Machine-learning estimates, not calculations

| Compound | Theory | Remark | Work of separation [J m⁻²] |
|---|---|---|---|
| Ir$_2$Si(100) [Pnma]/zinc telluride (100) [F$\bar{4}$3m] | estimated r2SCAN+rVV10 | this method failed a lab check: work of separation | 1.93 |
| zinc gallium telluride (001) [I$\bar{4}$]/indium phosphide (110) [F$\bar{4}$3m] | estimated r2SCAN+rVV10 | - | 0.78 |
| TbHg(100) [Pm$\bar{3}$m]/Nb$_3$Te$_4$(10$\bar{1}$0) [P6$_3$/m] | estimated r2SCAN+rVV10 | - | 2.24 |
| ScPt$_3$(111) [Pm$\bar{3}$m]/NbGa$_3$(112) [I4/mmm] | estimated r2SCAN+rVV10 | - | 3.77 |
| P21/m Ta2Se3(10-1) on P4/mcc NbTe4(100) | estimated r2SCAN+rVV10 | - | 0.36 |
| MgAu(111) [Pm$\bar{3}$m]/ZrW$_2$(111) [Fd$\bar{3}$m] | estimated r2SCAN+rVV10 | - | 3.34 |
| NdCd(111) [Pm$\bar{3}$m]/rhodium(100) [Fm$\bar{3}$m] | estimated r2SCAN+rVV10 | - | 4.08 |
| Fm-3m AcH2(111) on P63/mcm Zr5Al3C(0001) | estimated r2SCAN+rVV10 | - | 1.81 |
| hafnium ditelluride (0001) [P$\bar{3}$m1]/Ca$_3$GeO(011) [Imma] | estimated r2SCAN+rVV10 | this method failed a lab check: work of separation | 0.8 |
| P6/mmm HfB2(0001) on Cmcm LaRh(010) | estimated r2SCAN+rVV10 | - | 3.1 |
| I41/a BaWO4(001) on Pnma SrZrO3(010) | estimated r2SCAN+rVV10 | - | 1.4 |
| Na$_3$OCl(100) [Pm$\bar{3}$m]/calcium sulfide (100) [Fm$\bar{3}$m] | estimated r2SCAN+rVV10 | - | 0.7 |
| Pm-3m SrMg(110) on Amm2 BaTiO3(100) | estimated r2SCAN+rVV10 | this method failed a lab check: work of separation | 1.81 |
| platinum(111) on top of boron oxide (01$\bar{1}$1) | estimated r2SCAN+rVV10 | this method failed a lab check: a work of adhesion's change between two substrates | 0.4 |
| Fm-3m VN(100) on P42/mnm SnO2(100) | estimated r2SCAN+rVV10 | this method failed a lab check: work of separation | 1.51 |
| yttrium dihydride (111) [Fm$\bar{3}$m]/selenium dioxide (100) [P4$_2$/mbc] | estimated r2SCAN+rVV10 | this method failed a lab check: work of separation | 2.41 |